Estimates, from a fitted model

For each compound: ML-estimated thermal conductivity κ [W/(m K)]; ML-estimated Debye temperature [kelvin]
YbMg2In2 intermetallic (P-3m1, No. 164), 32.4, 220
Sc3Ni3Sb4, 4.50, 350
cesium silver copper telluride CsAg4.75Cu0.25Te3, 0.178, 130
CuGeSe2, 3.12, 240
BaMnGeS4, 1.39, 250
rubidium lithium bromide Rb2LiBr3, 0.92, 150
cesium silver sulfide CsAg5S3, 0.228, 160
lithium cadmium arsenide LiCdAs, 4.37, 300
Rb4InAsCl12, 0.58, 150
LaCdSnP3, 2.15, 280
zinc beryllium selenide Zn0.89Be0.11Se, 5.1, 280
holmium cobalt arsenide HoCoAs2, 9.3, 310
rubidium indium silver sulfide RbInAg4S4, 0.338, 180
Ba2GaSbPb3Se12, 0.425, 170
Ba3Ge6P2Sn3O23, 1.19, 320
Mg2Ge0.72Si0.28, 3.89, 500